Machine-learning estimates, not calculations

1. fluorite-type CaF2 (#225), interstitial Mo diffusion, 1+ charge state: estimated hybrid DFT (HSE06) migration barrier 1.82 eV
2. wurtzite GaN (#186), migration of the Mo(Ga)–V(Ga) pair, 3- charge state: surrogate DFT (r2SCAN) migration barrier 2.44 eV